Estimated by a model fitted to DFT

Calculations on diffusion of interstitial In in bulk 2H-tungsten diselenide (+1 charge state) with ML-predicted DFT-HSE06 yield a migration barrier of 1.41 eV. With surrogate DFT-r2SCAN, we obtain for Nb migration by the interstitial mechanism in LiTaO3 in R3c (rhombohedral, charge +1) a migration barrier of 2.06 eV. Calculations on migration of the Al_N–Va_N pair in rocksalt titanium nitride with surrogate DFT-r2SCAN yield a migration barrier of 3.81 eV. Calculations on Co migration by the interstitial mechanism in HfO2 in Pca21 (polar orthorhombic, charge +2) with ML-predicted DFT-HSE06 yield a migration barrier of 2.86 eV. With ML-estimated DFT-HSE06, we obtain for diffusion of interstitial Sn in diamond-cubic silicon (+1 charge state) a migration barrier of 1.13 eV. With ML-predicted DFT-r2SCAN, we obtain for migration of the Re_Zr–Va_Zr pair in rocksalt zirconium nitride a migration barrier of 4.02 eV. With ML-predicted DFT-r2SCAN, we obtain for migration of the Li_Ge–Va_Ge pair in diamond-cubic germanium (-1 charge state) a migration barrier of 1.22 eV. Calculations on migration of the Sr_B–Va_B pair in zincblende boron arsenide (+2 charge state) with ML-estimated DFT-HSE06 yield a migration barrier of 3.59 eV. With ML-predicted DFT-r2SCAN, we obtain for diffusion of interstitial Zr in cuprite cuprous oxide (neutral) a migration barrier of 0.68 eV. With ML-DFT-r2SCAN, we obtain for diffusion of interstitial Nb in 4H-silicon carbide (+1 charge state) a migration barrier of 2.96 eV. Calculations on S migration by the interstitial mechanism in GeO2 in P3121 (α-quartz, charge -2) with surrogate DFT-r2SCAN yield a migration barrier of 0.46 eV. With estimated DFT-r2SCAN, we obtain for diffusion of interstitial As in orthorhombic disilicon dinitride oxide (+3 charge state) a migration barrier of 1 eV. With ML-DFT-HSE06, we obtain for diffusion of interstitial Ta in zincblende zinc selenide (+1 charge state) a migration barrier of 1.25 eV. With ML-predicted DFT-r2SCAN, we obtain for migration of the As_Ti–Va_Ti pair in rutile titanium dioxide (-3 charge state) a migration barrier of 1.93 eV. Calculations on diffusion of interstitial C in wurtzite beryllium oxide (+2 charge state) with surrogate DFT-r2SCAN yield a migration barrier of 1.72 eV. Calculations on diffusion of interstitial Ru in zincblende zinc telluride (neutral) with surrogate DFT-HSE06 yield a migration barrier of 0.89 eV. Calculations on I migration by the vacancy mechanism in Sc2O3 in Ia-3 (bixbyite, on O's site, paired with a vacancy of O, charge +1) with ML-estimated DFT-r2SCAN yield a migration barrier of 3 eV. With ML-DFT-r2SCAN, we obtain for Sn migration by the interstitial mechanism in YF3 in Pnma (orthorhombic, charge +4) a migration barrier of 2.08 eV. With ML-DFT-r2SCAN, we obtain for Zr migration by the interstitial mechanism in GaN in P63mc (wurtzite, charge +2) a migration barrier of 1.77 eV. Calculations on migration of the K_N–Va_N pair in WC-type tantalum nitride with ML-predicted DFT-r2SCAN yield a migration barrier of 4.42 eV. Calculations on migration of the Ga_O–Va_O pair in monoclinic zirconia (-1 charge state) with ML-DFT-HSE06 yield a migration barrier of 2.86 eV. With surrogate DFT-HSE06, we obtain for diffusion of interstitial Te in wurtzite aluminum nitride (-2 charge state) a migration barrier of 1.38 eV. Calculations on Ru migration by the interstitial mechanism in GaP in F-43m (zinc-blende, charge +3) with surrogate DFT-r2SCAN yield a migration barrier of 1.43 eV. Calculations on diffusion of interstitial O in fcc aluminum with ML-estimated DFT-r2SCAN yield a migration barrier of 0.88 eV.